Estimates for ideal, clean interfaces

When hexagonal NbAu2(10-10) deposited on orthorhombic zirconium digermanide (010) is calculated with ML-estimated r2SCAN+rVV10, the work of separation is 4.16 J m⁻².

When bcc tantalum(100) deposited on silica(100) [P41212] is calculated with ML-estimated r2SCAN+rVV10 (remark: this method failed a lab check: work of separation), the work of separation is 2.84 J m⁻².